At the ML-r2SCAN+rVV10 with HSE06 band edges level, As substituting for Se in LaY3Ge4Se4 [R-3m, No. 166] (remark: further charges may be stable) shows a (0/-) CTL above the VBM of 0.00 eV.
According to ML-HSE, Ni substituting for Mg in MgCN2 [R-3m, No. 166] (remark: further charges may be stable) has a (0/-) CTL above the VBM of 3.61 eV.